Machine-learning estimates, not calculations

According to ML-estimated r2SCAN+rVV10, a film of fcc Pt(111) on rhombohedral InF₃(011̄2) (remark: this method failed a lab check: work of separation) has a work of separation of 0.74 J/m². At the ML-estimated r2SCAN+rVV10 level, a film of hexagonal LaBr₃(112̄0) on tetragonal BAsO₄(100) shows a work of separation of 0.2 J/m².